## a-Mg₀.₃₇Sr₀.₃₄Si₀.₂₉O₁.₂₉
ML-r2SCAN results
remark: a learned potential made the glass
form. energy: -3.07 eV per atom

## Mn in Pd at 450 K
ML-r2SCAN results
ΔG_seg at grain boundaries: -0.02 eV

## LiAgAl₂TiSi₃O₁₂ (P2₁)
ML-r2SCAN results
ion-clamped dielectric constant: 2.76

## bilayer of SrB₂Se₆
ML-r²SCAN+rVV10 results
remark: this method failed a lab check
W_sep: 0.353 J m⁻²

## BaRa₃SiGe₃O₁₂ (P1)
ML-r2SCAN results
B_0: 60 GPa

## Zr2Mn3Ge4 (Aea2), (010) surface
ML-r2SCAN results
WF: 4.25 eV

## α-Cr, Ba at infinite dilution
ML-r2SCAN results
solution enthalpy referenced to the pure solute element: 6.54 eV

## AgCuSb₂Se₄ (P2₁/c), W_Sb center, in the growth that favours it most
ML-r²SCAN with HSE06 band edges results
remark: further charges may be stable
defect formation energy with E_F halfway between the VBM and CBM: 2.99 eV

## Pb₃ZrTi₂O₉ (Cm), Nb_Ti center, in the growth that favours it most
ML-r²SCAN with HSE06 band edges results
remark: further charges may be stable
defect formation energy with E_F halfway between the VBM and CBM: 0.24 eV

## ruthenium (0001) bonded to wurtzite-structured zinc oxide (112̄0)
ML-r²SCAN+rVV10 with HSE06 band edges results
n-type SBH: 0.18 eV

## Ba2Sr2EuY2InO6 (C2)
ML-r2SCAN results
direction-averaged coefficient of linear thermal expansion (CLTE) at room temperature: 12.3 ppm/K

## CuNbS4 (P1)
ML-r2SCAN results
effective mass of holes: 1.72 m₀

## europium deposited on zinc sulfide (110)
ML-r2SCAN results
interfacial energy per unit area (γ_int): -4.45 J m⁻²

## LaPd₅Au₄ (010) (Cmmm)
ML-r2SCAN results
WF: 5.08 eV

## a-As₃₂S₁₃Se₂₂Te₃₃
ML-r²SCAN+rVV10 results
remark: a learned potential made the glass
mass density (ρ): 4.73 g/cm^3

## amorphous Si44Mg34Sr22 oxynitride with 21% N
ML-r2SCAN results
remark: a learned potential made the glass
predicted bandgap energy with band tails included: 3.20 eV